Compound; Symmetry; Theory; Phonon free energy at 600 K [meV/atom]
BeSeO₃·H₂O; P2₁2₁2₁; ML-r2SCAN meta-GGA; 59
V₅Zn₂Fe₂Sb₃O₂₅; P4/n; ML-r2SCAN meta-GGA; -35
Li₂MgSnSe₄; I4̄; ML-r2SCAN+rVV10; -151
Sr₃Y₂N₄; Pnna; ML-r2SCAN meta-GGA; -109